Estimates for ideal, clean interfaces

Calculations on Au(001) on B-ended Mo2B(001) (CuAl2 structure) with ML-r2SCAN+rVV10 (remark: this method has passed no lab check, and failed one on pairs that react) yield a separation work of 2.94 J/m². With ML-r2SCAN+rVV10, we obtain for a fcc Cu(111)/rhombohedral TlErS2(0001) stack (remark: this method failed a lab check: work of separation) an ideal work of separation (W_sep) of 0.65 J/m². Calculations on a cubic TiIr3(110)/monoclinic MoO2(010) stack with ML-r2SCAN+rVV10 yield an ideal work of separation (W_sep) of 2.32 J/m². With ML-r2SCAN+rVV10, we obtain for an orthorhombic CaZrO3(001)/sillenite Bi12GeO20(110) stack an ideal work of separation (W_sep) of 1 J/m². Calculations on a tetragonal V3B2(201)/tetragonal InGaP2(112) [zincblende (110)] stack with ML-r2SCAN+rVV10 (remark: this method failed a lab check: work of separation) yield an ideal work of separation (W_sep) of 2.61 J/m². With ML-r2SCAN+rVV10, we obtain for a cubic Pd3Sn(110)/hexagonal Nb3Se4(10-10) stack an ideal work of separation (W_sep) of 1.77 J/m². Calculations on a hexagonal La10Si8O3(10-10)/cubic LaCd(111) stack with ML-r2SCAN+rVV10 yield an ideal work of separation (W_sep) of 1.74 J/m². With ML-r2SCAN+rVV10, we obtain for Fe(110) on an YB6(111) (calcium hexaboride type) substrate (remark: this method has passed no lab check, and failed one on pairs that react) a separation work of 3.15 J/m². With ML-r2SCAN+rVV10, we obtain for Ti(0001) on a CaMoO4(112) (scheelite type) substrate (remark: this method failed a lab check: a work of adhesion's change between two substrates) a separation work of 3.21 J/m². With ML-r2SCAN+rVV10, we obtain for a cubic InSb(110)/rhombohedral NaHoS2(10-14) stack an ideal work of separation (W_sep) of 0.4 J/m². Calculations on a cubic GaAs(110)/chalcopyrite CaGeN2(110) stack with ML-r2SCAN+rVV10 yield an ideal work of separation (W_sep) of 0.7 J/m². With ML-r2SCAN+rVV10, we obtain for a L12 ScRh3(111)/palmierite-type Ba3P2O8(0001) stack (remark: this method failed a lab check: work of separation) an ideal work of separation (W_sep) of 0.92 J/m². With ML-r2SCAN+rVV10, we obtain for a CsCl-type HoHg(111)/C15 LuIr2(111) stack an ideal work of separation (W_sep) of 4.13 J/m². With ML-r2SCAN+rVV10, we obtain for a cubic InP(100)/cubic GaAs(110) stack an ideal work of separation (W_sep) of 1.4 J/m². Calculations on a cubic ZrO2(110)/tetragonal KAgO(110) stack with ML-r2SCAN+rVV10 yield an ideal work of separation (W_sep) of 1.34 J/m². Calculations on a 413 MAX phase AlTi4N3(0001)/orthorhombic NiSi(001) stack with ML-r2SCAN+rVV10 yield an ideal work of separation (W_sep) of 4.46 J/m². Calculations on a rhombohedral RbHoSe2(10-14)/hexagonal MoTe2(0001) stack with ML-r2SCAN+rVV10 yield an ideal work of separation (W_sep) of 0.31 J/m². With ML-r2SCAN+rVV10, we obtain for La(001) on an OsB2(110) (ruthenium diboride type) substrate (remark: this method has passed no lab check, and failed one on pairs that react) a separation work of 2.9 J/m². Calculations on a tetragonal TiAl3(101)/cubic BaSe(100) stack with ML-r2SCAN+rVV10 (remark: this method failed a lab check: work of separation) yield an ideal work of separation (W_sep) of 0.92 J/m². Calculations on a C15 MgCu2(110)/TiSi2(021) (Cmcm) stack with ML-r2SCAN+rVV10 yield an ideal work of separation (W_sep) of 2.77 J/m². Calculations on I4/mmm Pt2Si(101) on R-3m KSmS2(10-14) with ML-r2SCAN+rVV10 (remark: this method failed a lab check: work of separation) yield an ideal work of separation (W_sep) of 0.97 J/m². With ML-r2SCAN+rVV10, we obtain for a bcc Ta(100)/trigonal SiTe2(01-11) stack an ideal work of separation (W_sep) of 3.68 J/m². With ML-r2SCAN+rVV10, we obtain for P63mc BeO(10-10) on P63/mmc Li3As(10-10) an ideal work of separation (W_sep) of 0.78 J/m². Calculations on a cubic MgAg(111)/trigonal MgBr2(0001) stack with ML-r2SCAN+rVV10 (remark: this method failed a lab check: work of separation) yield an ideal work of separation (W_sep) of 0.21 J/m².